The room-temperature ML-estimated volume per atom V₀ of C8H7IS2Ir is 14.03 Å³. The room-temperature ML-estimated volume per atom V₀ of Ba4SSe2Te is 36.2 Å³. The room-temperature ML-estimated volume per atom V₀ of VCdAgS4 is 22.1 Å³.